Q: What does ML-DD-r2SCANH with spin-orbit coupling give for AgInSSe (I212121)?
A: The estimated bandgap energy is 1.45 eV.